Formula; Theory; Remark; Result
Si0.59375Ge0.40625/Ge on Si0.5Ge0.5(001); ML-HSE06 + SOC; this method failed a lab check; conduction band offset ΔE_c (positive if lower in Si0.59375Ge0.40625) 0.33 eV
InAs/In0.125Al0.75Ga0.125As0.1875Sb0.8125 on InP(001); ML-HSE06 + SOC; this method failed a lab check; conduction band offset ΔE_c (positive if lower in InAs) 1.10 eV